Task: estimate the ML-DFT-r2SCAN result for ZrV<sub>5</sub>N<sub>4</sub> in C2/m.
Answer: bulk resistivity at room temperature 66 μΩ cm

Q: What does ML-DFT-r2SCAN give for crystalline AlTiN<sub>2</sub> on top of a-Al<sub>2</sub>O<sub>3</sub> (remark: a learned potential made the glass)?
A: The ideal work of separation with unrelaxed surfaces is 1.61 J/m².